None of the values below was calculated or measured; each is a machine-learned estimate of what the named method would yield. Some random noise has been added.

Our ML-predicted r2SCAN estimate of the dopant segregation energy (positive if the dopant prefers the semiconductor interior to every interface site) for one Cl atom in an interstitial position at the interface of CaGe (CrB type) on Si(110) (remark: an idealized interface) is -4.71 eV.
In the case of the nearest-neighbour pair of one Si atom in place of a host As atom and Bi occupying one As site in zinc-blende GaAs, the complex binding energy (sum of the two neutral formation energies minus that of the neutral pair) from ML-predicted HSE06 is about 0.1 eV.
Here the bulk-to-interface transfer energy (dopant energy at the best interface site minus that in the semiconductor) for one Te atom in place of a host Si atom located at the Si(111)/YGa6 (relaxed from COD 1523759) boundary (remark: an idealized interface) is given by ML-predicted r2SCAN as about -2.3 eV.
The binding energy obtained with ML-predicted HSE06 for a single Mn interstitial paired with the Mo interstitial at nearest-neighbour distance in AlAs (F-43m) (remark: all defects neutral) is 1.2 eV.
The ML-predicted r2SCAN result for the relaxed work of separation (cost per unit area of detaching the film, with the impurity on the more favourable face) of a film of Au(111) on rhombohedral trifluoride-type AlF3(11-20) with a sheet density of 1.2e15 Cl atoms per cm² at the interface (remark: not checked against measurements) is 0.2 J/m².
The ML-predicted HSE06 functional places the binding energy (drop in energy from two distant neutral defects to one neutral pair) for interstitial N and the Zn-on-Si substitution side by side in Si (Fd-3m) at 1.4 eV.
For the solute segregation energy (energy with the dopant at its preferred interface site less that with it in the semiconductor) for Hf at an interstitial site at the interface of Si(111) with an overlayer of Nb3Ge (remark: an idealized interface), the ML-predicted r2SCAN value is -3.3 eV.
Our ML-predicted HSE06 estimate of the neutral-pair binding energy for P on the Si sublattice as a nearest neighbour of the Cu_i defect in SiGe, ordered as zinc blende (the real alloy is random) is 0.5 eV.
Within ML-predicted HSE06, the defect-defect binding energy for an extra Co atom between lattice sites and the H-on-O substitution side by side in litharge-type SnO (remark: all defects neutral) comes to 0.8 eV.
What does ML-predicted r2SCAN give for the separation energy per unit area (after relaxation, impurity kept on the side that minimizes the energy) of Bi(0001) deposited over a sheet density of 5.8e14 F atoms per cm² on N-ended tungsten carbide-type TaN(10-12) (remark: not checked against measurements)? 0.0 J/m².
For P occupying one Si site and a single Hf atom replacing Ge on neighbouring sites in SiGe, ordered as zinc blende (the real alloy is random), the binding energy (separated minus paired, all defects neutral) expected from ML-predicted HSE06 is 1.5 eV.
Q: What is the ML-predicted r2SCAN+rVV10 relaxed work of separation for Sn(100) on antifluorite-type Li2O(111) with 1.17 ML of Cl where the two meet (remark: this method failed a lab check: a work of adhesion's change between two substrates)? A: 0.5 J/m2.
Going by ML-predicted HSE06, the defect-pair binding energy for Re substituting for Si as a nearest neighbour of a single Zn interstitial in silicon (remark: all defects neutral) should be 3.2 eV.
The ML-predicted r2SCAN segregation energy (dopant energy at the best interface site minus that inside the semiconductor) for an interstitial Pd atom at the SiGe(110) face beneath a layer of Tl (remark: an idealized interface) is about -1.02 eV.
Our ML-predicted HSE06 estimate of the defect-pair binding energy for the 1NN complex of one S atom in place of a host O atom with a single Co interstitial in hexagonal La2O3 (remark: all defects neutral) is 0.7 eV.
